Crystal & Space group & Functional & Result \\
\hline
Sr3La6GeS3O11 & R3m & ML-DFT-r2SCAN & m$_{h}$* 2.81 m_0 \\
Br1 I1 K2 Na2 O4 & P1, no. 1 & ML-r2SCAN+rVV10 & m$_{h}$* 6.6 m_0 \\
calcium terbium tungsten oxide Ca$_{2}$TbWO$_{6}$ & I4/mmm, no. 139 & ML-r2SCAN+U & m$_{h}$* 4.6 m_0 \\
barium calcium germanide Ba$_{3}$CaGe$_{2}$ & Ibam, no. 72 & ML-DFT-r2SCAN & m$_{h}$* 0.46 m_0 \\
ZnAu2GeS4 & I222 & ML-r2SCAN+rVV10 & m$_{h}$* 0.68 m_0 \\
Ge2 O7 Sr1 V1 & P1, no. 1 & ML-r2SCAN+U+rVV10 & m$_{h}$* 12.3 m_0 \\
Fe2 O24 P6 Sb2 Zr1 & R-3, no. 148 & ML-r2SCAN+U & m$_{h}$* 15.4 m_0 \\
Cs3Ni2Se4 & P-1 & ML-DFT-r2SCAN & m$_{h}$* 7.1 m_0 \\
Ag4 Ba2 Se10 Sr1 Zn1 Zr2 & I222, no. 23 & ML-r2SCAN+rVV10 & m$_{h}$* 0.39 m_0 \\
SrY2Br2Cl6 & P-3 & ML-r2SCAN+rVV10 & m$_{h}$* 3.8 m_0 \\
rubidium lanthanum chloride RbLaCl$_{4}$ & C2/c, no. 15 & ML-r2SCAN+U+rVV10 & m$_{h}$* 4.4 m_0 \\
Al3 Cu1 Ge2 S1 Te6 & R-3m, no. 166 & ML-HSE06 with spin-orbit coupling where it matters, averaged at 300 K, over all directions & HSE06 mean hole effective mass m$_{h}$* 0.40 m_0 \\
thallium cesium plutonium sulfide Tl$_{2}$CsPuS$_{4}$ & P2/m, no. 10 & ML-r2SCAN+rVV10 & m$_{h}$* 0.92 m_0 \\
indium nickel fluoride InNiF$_{4}$ & C2/c, no. 15 & ML-DFT-r2SCAN & m$_{h}$* 4.4 m_0 \\
hafnium titanium oxide Hf$_{2}$TiO$_{5}$ & Pca2$_{1}$, no. 29 & ML-r2SCAN+U & m$_{h}$* 4.5 m_0 \\
rubidium chlorate & P2$_{1}$/m, no. 11 & ML-DFT-r2SCAN & m$_{h}$* 6.0 m_0 \\
Au2 Cr4 Ni6 O24 Sn1 Zn3 & Pm, no. 6 & ML-r2SCAN+U & m$_{h}$* 4.6 m_0 \\
As9 Nb1 O24 S2 & Cc, no. 9 & ML-DFT-r2SCAN & m$_{h}$* 6.7 m_0 \\
cesium rubidium potassium fluoride Cs$_{2}$RbKF$_{4}$ & P2/m, no. 10 & ML-DFT-r2SCAN & m$_{h}$* 3.3 m_0 \\
Br5 F1 Rb2 Zr1 & I4mm, no. 107 & ML-r2SCAN+rVV10 & m$_{h}$* 1.34 m_0 \\
AgAs2CuRb4 & P-1 & ML-r2SCAN+rVV10 & m$_{h}$* 3.5 m_0 \\
As2 Gd1 La1 Mg2 O2 & P4mm, no. 99 & ML-DFT-r2SCAN & m$_{h}$* 0.54 m_0 \\
LaIO4 & I41/a & ML-DFT-r2SCAN & m$_{h}$* 3.9 m_0 \\
C6H4N3NaO3S & P21/c & ML-r2SCAN+rVV10 & m$_{h}$* 10.9 m_0 \\
F3 H3 O2 S7 & P2$_{1}$/c, no. 14 & ML-r2SCAN+rVV10 & m$_{h}$* 5.8 m_0 \\
Li5YGe2S8 & Cmc21 & ML-r2SCAN, averaged at 300 K, over all directions & mean hole effective mass m$_{h}$* 1.39 m_0 \\
Ba2 H2 O3 & C2/m, no. 12 & ML-DFT-r2SCAN & m$_{h}$* 2.70 m_0 \\
Rb2SrUS4 & P2/m & ML-r2SCAN+rVV10 & m$_{h}$* 2.51 m_0 \\
RaSnF4 & P4/nmm & ML-r2SCAN+rVV10 & m$_{h}$* 2.66 m_0 \\
cesium lithium cerium fluoride CsLiCeF$_{6}$ & P-31c, no. 163 & ML-r2SCAN+rVV10 & m$_{h}$* 16.8 m_0 \\
Au4 Cl3 Cs8 H1 & R-3m, no. 166 & ML-r2SCAN+rVV10 & m$_{h}$* 3.9 m_0 \\
rubidium strontium manganese bromide Rb$_{2}$SrMnBr$_{6}$ & R-3, no. 148 & ML-r2SCAN+U+rVV10 & m$_{h}$* 4.8 m_0 \\